# Surrogate-model predictions for possibly hypothetical materials

Si(001) with a LaZn₅ overlayer, with segregated Pt was studied in ML-r²SCAN with HSE06 band edges (remark: this method failed a lab check), where its φBn equals 0.4 eV. Within ML-r²SCAN with HSE06 band edges, diamond(111) with a Rh₂Sb overlayer (remark: this method failed a lab check) is found to have a φBn of 4.2 eV. Within ML-r²SCAN with HSE06 band edges, ZnO(101̄0) with a Ti₃Sb overlayer (remark: this method failed a lab check) is found to have a φBn of -0.3 eV. Within ML-r²SCAN with HSE06 band edges, GaSb(001) with a Zr₂Pd overlayer (remark: this method failed a lab check) is found to have a φBn of 0.3 eV. Within ML-r²SCAN with HSE06 band edges, Ge(111) with a Rh₂Sn overlayer (remark: this method failed a lab check) is found to have a φBn of 0.7 eV. ErSb on 3C-SiC(001) was studied in ML-r²SCAN with HSE06 band edges (remark: this method failed a lab check; 4f levels left out), where its φBn equals 0.5 eV. 6H-SiC(0001̄) with a VSi₂ overlayer was studied in ML-r²SCAN with HSE06 band edges (remark: this method failed a lab check), where its φBn equals 1.3 eV. Within ML-r²SCAN with HSE06 band edges, AlAs(001) with a Cr₃Si overlayer (remark: this method failed a lab check) is found to have a φBn of 0.9 eV. ZnO(0001̄) with a NbNi₃ overlayer was studied in ML-r²SCAN with HSE06 band edges (remark: this method failed a lab check), where its φBn equals 0.2 eV. WP2 on AlN(0001) was studied in ML-r²SCAN with HSE06 band edges (remark: this method failed a lab check), where its φBn equals 2.3 eV. Within ML-r²SCAN with HSE06 band edges, HfRu on Ge(001) (remark: this method failed a lab check) is found to have a φBn of 0.5 eV. Within ML-r²SCAN with HSE06 band edges, AlN(0001̄) with a Ca₅Au₃ overlayer (remark: this method failed a lab check) is found to have a φBn of 2.5 eV. Within ML-r²SCAN with HSE06 band edges, In₂AsP(001) with a Zr₃Ga₂ overlayer (remark: this method failed a lab check) is found to have a φBn of -0.1 eV. Within ML-r²SCAN with HSE06 band edges, Si(001) with a Hf₅Ga₃ overlayer (remark: this method failed a lab check) is found to have a φBn of 0.3 eV. Within ML-r²SCAN with HSE06 band edges, O-terminated diamond(110) with a LaPd₅ overlayer (remark: this method failed a lab check) is found to have a φBn of 3.6 eV. Within ML-r²SCAN with HSE06 band edges, ZnTe(001) with a CrB overlayer (remark: this method failed a lab check) is found to have a φBn of 1.4 eV.